{"formula": "trigonal BaSb2O6(10-12) covered by perovskite CaSnO3(010)", "xc": "ML-r²SCAN+rVV10", "dipole-induced potential shift at the interface [eV]": -0.52}
{"formula": "hexagonal Ba4Ta2O9(10-10) covered by orthorhombic SrGd2O4(001)", "xc": "ML-r²SCAN+rVV10", "dipole-induced potential shift at the interface [eV]": 1.28}
{"formula": "tetragonal NiF2(101) covered by fcc Al(111)", "xc": "ML-r²SCAN+rVV10", "dipole-induced potential shift at the interface [eV]": -0.95}
{"formula": "hexagonal WS2(0001) covered by trigonal Te(10-10), coincidence cell 2", "xc": "ML-r²SCAN+rVV10", "dipole-induced potential shift at the interface [eV]": -0.08}